According to ML-r2SCAN, Mo1 Sb2 Te1 (P-1, No. 2) has an absorption cross section per unit volume of a small sphere in water from 400 to 700 nm of 7.41 μm²/μm³.

According to ML-r2SCAN, Ba1 In8 Si2 (C2/m, No. 12) has an absorption cross section per unit volume of a small sphere in water from 400 to 700 nm of 9.4 μm²/μm³.

According to ML-r2SCAN, Ga4 In1 Zn2 Zr1 (P4/mmm, No. 123) has an absorption cross section per unit volume of a small sphere in water from 400 to 700 nm of 8.09 μm²/μm³.

According to ML-r2SCAN, Mg5Si15Ni12Au15 (Cm) has an absorption cross section per unit volume of a small sphere in water from 400 to 700 nm of 15.8 μm²/μm³.

At the ML-r2SCAN level, Ba1 Cu2 Ga2 (C2/c, No. 15) shows an absorption cross section per unit volume of a small sphere in water from 400 to 700 nm of 18.7 μm²/μm³.

According to ML-r²SCAN+rVV10, S6 Ta2 W1 (C2/m, No. 12) has an absorption cross section per unit volume of a small sphere in water from 400 to 700 nm of 14.1 μm²/μm³.

According to ML-r2SCAN, Ag4 Cu1 In1 Ni2 (C2/m, No. 12) has an absorption cross section per unit volume of a small sphere in water from 400 to 700 nm of 20.0 μm²/μm³.

At the ML-r2SCAN level, Al8 Ni6 Zr1 (R-3, No. 148) shows an absorption cross section per unit volume of a small sphere in water from 400 to 700 nm of 14.7 μm²/μm³.

According to ML-r2SCAN, Fe1 In2 La2 Pd3 (P3m1, No. 156) has an absorption cross section per unit volume of a small sphere in water from 400 to 700 nm of 21.6 μm²/μm³.

According to ML-r2SCAN, Ba6 In1 Mg2 (Fmmm, No. 69) has an absorption cross section per unit volume of a small sphere in water from 400 to 700 nm of 36.5 μm²/μm³.

At the ML-r2SCAN level, Pt9 Sn1 Ta2 (P4/mmm, No. 123) shows an absorption cross section per unit volume of a small sphere in water from 400 to 700 nm of 7.27 μm²/μm³.

According to ML-r2SCAN, Cr1 Ga2 Hf18 Sn6 (P-62m, No. 189) has an absorption cross section per unit volume of a small sphere in water from 400 to 700 nm of 15.0 μm²/μm³.

At the ML-r2SCAN level, Ir2 Li1 Si2 (P4/nmm, No. 129) shows an absorption cross section per unit volume of a small sphere in water from 400 to 700 nm of 16.4 μm²/μm³.

According to ML-r2SCAN, B1 Ge1 Pd1 Pt2 (Pmm2, No. 25) has an absorption cross section per unit volume of a small sphere in water from 400 to 700 nm of 12.8 μm²/μm³.

According to ML-r2SCAN, Cu1 Ir1 Rh1 Si1 (F-43m, No. 216) has an absorption cross section per unit volume of a small sphere in water from 400 to 700 nm of 16.4 μm²/μm³.

At the ML-r2SCAN level, Au3 N2 O4 Y8 Zr3 (R3m, No. 160) shows an absorption cross section per unit volume of a small sphere in water from 400 to 700 nm of 24.1 μm²/μm³.

According to ML-r2SCAN, Mg1 Ni1 Pt1 Sb1 (F-43m, No. 216) has an absorption cross section per unit volume of a small sphere in water from 400 to 700 nm of 14.0 μm²/μm³.

At the ML-r²SCAN+rVV10 level, Bi3Sb2Te (P63/mmc) shows an absorption cross section per unit volume of a small sphere in water from 400 to 700 nm of 5.48 μm²/μm³.

At the ML-r2SCAN level, CaRh2ZnGa (I-4m2) shows an absorption cross section per unit volume of a small sphere in water from 400 to 700 nm of 17.8 μm²/μm³.

According to ML-r2SCAN, Y2CuGa3 (Cm) has an absorption cross section per unit volume of a small sphere in water from 400 to 700 nm of 14.3 μm²/μm³.

According to ML-r2SCAN, Ag3 B1 (P6322, No. 182) has an absorption cross section per unit volume of a small sphere in water from 400 to 700 nm of 22.2 μm²/μm³.

According to ML-r²SCAN+rVV10, Ni5Se4Te (I4/mmm) has an absorption cross section per unit volume of a small sphere in water from 400 to 700 nm of 30.3 μm²/μm³.

At the ML-r2SCAN level, Ca3Cd2Ni9 (Immm) shows an absorption cross section per unit volume of a small sphere in water from 400 to 700 nm of 19.7 μm²/μm³.

At the ML-r2SCAN level, Co1 Gd2 Si2 Ti1 (P4/nmm, No. 129) shows an absorption cross section per unit volume of a small sphere in water from 400 to 700 nm of 15.0 μm²/μm³.